Property summary for In4Si3O12: ML-estimated linear thermal expansion coefficient, -4.3 10⁻⁶/K.

Property summary for Al0.49Sc0.51N: ML-estimated linear thermal expansion coefficient, 10.5 10⁻⁶/K.